| compound | symmetry | case | theory | remark | result |
|---|---|---|---|---|---|
| AgNbO3/LaAlO3 on BiAlO3(001) | - | - | an ML model of a dielectric-dependent hybrid+SOC | this method failed a lab check | CBO (LaAlO3 − AgNbO3) 2.53 eV |
| In0.875Ga0.125As0.8125Sb0.1875/In0.1875Al0.8125As0.625Sb0.375 heterojunction (substrate: AlAs0.25Sb0.75(001)) | - | - | ML-HSE06+SOC | this method failed a lab check | CBO (In0.1875Al0.8125As0.625Sb0.375 − In0.875Ga0.125As0.8125Sb0.1875) 1.10 eV |
| KErCdS2O9 | P21/c | - | ML-r2SCAN | - | isotope-pure κph at room temperature, averaged over directions (BTE, r2SCAN) 1.07 W/m·K |
| C9H8N2S5 | P-1 | - | ML-r2SCAN+rVV10 | - | electron band mass 4.5 m0 |
| HfTi4Mn5 | P4/mmm | (102) surface | ML-PBEsol | - | electron work function 4.17 eV |
| CuAu(101)/TaN-terminated TaN(10−11) (tungsten carbide structure) interface | - | - | ML-r2SCAN+rVV10 | this method failed a lab check | work of separation 2.59 J/m² |
| Ce(001) on In2O3(11−20) (corundum structure) | - | - | ML-r2SCAN+rVV10 | this method failed a lab check | work of separation 3.52 J/m² |
| Ni5MnAs12 (nickel manganese arsenide) | C2/m | - | ML-r2SCAN+rVV10 | - | E_f -0.24 eV atom⁻¹ |
| a-Ga-Sr-O (cation ratio Ga:Sr = 85:15) | - | - | an ML model of a learned potential | - | mass per unit volume 4.23 g/cm³ |
| Ba3Y4O9 (barium yttrium oxide) | R-3m | - | ML-r2SCAN+rVV10 | - | estimated electronic band gap 3.91 eV |
| amorphous Si67B25Fe8 oxynitride with 20% N | - | - | ML-r2SCAN with HSE06's shift | a learned potential made the glass; this method failed a lab check | estimated Tauc gap 4.93 eV |
| ordered Ba0.875Sr0.125 | Fm-3m | - | ML-r2SCAN | - | estimated electronic band gap 0.00 eV |
| amorphous Zr66Hf34 oxynitride with 9% N | - | - | ML-r2SCAN | a learned potential made the glass | static relative permittivity εr 23.6 |
| Bi6Cr2O | Fm-3m | (111) surface | ML-r2SCAN | - | surface energy γ 0.27 J/m² |
| amorphous Si40Sb9Sn3Se48 | - | - | ML-r2SCAN+rVV10 | a learned potential made the glass | formation energy -0.21 eV atom⁻¹ |
| V9Hg2B16 (vanadium mercury boride) | R-3m | - | ML-r2SCAN | - | modulus of rigidity (G) 135 GPa |